| Formula | Space group | Case | Method | E_form [eV] |
|---|---|---|---|---|
| Pt2Ga3 | P-3m1, no. 164 | neutral Pt vacancy defect, Pt-rich | ML-DFT (r2SCAN) | 1.37 |
| Y3Cu2Ga | Cmcm, no. 63 | neutral Y vacancy defect, Y-rich | ML-DFT (r2SCAN) | 2.28 |